crystal, symmetry, case, method, remark, result
Ca5MgTe6, C2/m, Ni on Mg's site, ML-HSE06 hybrid DFT, further charges may be stable, trap level E_t − E_v (0/-) 1.3 eV
Zr₃O(0001)/Sr₂GeSe₄(100) contact, -, -, ML-r2SCAN+rVV10 with HSE06 band edges, this method failed a lab check, Schottky barrier Φ_n 0.4 eV
CaLi2Ge2, I4/mmm, (001) surface, ML-r2SCAN meta-GGA, -, electron work function 2.8 eV
In₈Mg₂Al, No. 71, -, ML-r2SCAN meta-GGA, -, ΔH_f 0.0 eV/atom
amorphous Hf0.7Zr0.3O1.45N0.36 on Si, -, -, ML-r2SCAN with hybrid band edges, a learned potential made the glass; this method failed a lab check, conduction band discontinuity (insulator relative to the semiconductor) 1.0 eV
"SiO₂–La₂O₃–Al₂O₃ glass (67.5 mol% SiO₂, 26.5 mol% La₂O₃, 6 mol% Al₂O₃)", -, -, ML-r2SCAN+rVV10, a learned potential made the glass, formation energy E_f -3.4 eV/atom
Sr₈Nb₃Al₃TeO₁₉, No. 129, -, ML-r2SCAN+rVV10, -, hole effective mass m_h* 1.1 m₀
amorphous Y55Si32Ta13 oxynitride with 21% N, -, -, an ML model of a learned potential, -, density ρ 5.0 g/cm^3
crystalline V3MoC4 on amorphous HfO2, -, -, ML-r2SCAN meta-GGA, a learned potential made the glass, unrelaxed work of separation 1.2 J m⁻²
RuAl/AlGaSb₂(110) Schottky junction, -, -, ML-r2SCAN meta-GGA, -, γ_int 0.7 J m⁻²
amorphous Ge27Si12Te61, -, -, ML-r2SCAN+rVV10, a learned potential made the glass, density ρ 5.0 g/cm^3
Ga₂S₃, No. 9, -, ML-r2SCAN meta-GGA, -, electronic part of the relative permittivity at the r²SCAN level 5.5